Approximate values: calculated results with some random noise added.

With exchange and correlation described by approximate HSE06 hybrid DFT, the (-4/-3) CTL below the CBM for a tungsten-on-hafnium substitution adjacent to an yttrium-on-zirconium substitution in monoclinic ordered Hf0.5Zr0.5O2 (Pc, long-range-ordered alloy) (remark: some electrons of W_Hf–Y_Zr(-4) may be the host's own) is 0.9 eV.
Within the approximate r2SCAN meta-GGA approximation, the GB segregation energy at the energetically preferred site for Ru alloyed with Zr (T = 850 K) takes the value -0.93 eV.
Entry for Co migration by the interstitial mechanism in Y2O3 (Ia-3, bixbyite, charge +1, unpaired electrons: 2): approximate HSE06 hybrid DFT barrier to long-range migration in three dimensions = about 0.62 eV.
What does approximate HSE06 hybrid DFT give for the (-1/+1) CTL above the VBM of a gallium-on-magnesium substitution in MgO? 5.54 eV.
The short answer is that the approximate r2SCAN meta-GGA energy change on moving the impurity from the main interface site to the Ga site in the second atomic layer of In0.25Ga0.75N for interfacial Sn occupying Ga or In lattice sites in the In0.25Ga0.75N/GaN(0001) heterostructure (2.85·10¹⁴ at./cm²) is 0.03 eV.
For the InAs0.6875Sb0.3125/Al0.1875Ga0.8125Sb interface on GaSb(110) (remark: a layer has next to no gap), the approximate HSE06 + spin-orbit coupling VBO (InAs0.6875Sb0.3125 relative to Al0.1875Ga0.8125Sb) is -0.3 eV.
With exchange and correlation described by approximate HSE06 hybrid DFT, the (-1/+1) CTL above the VBM for Si on Hf's site next to interstitial H in HfSiO4 (I41/amd) is 4.07 eV.
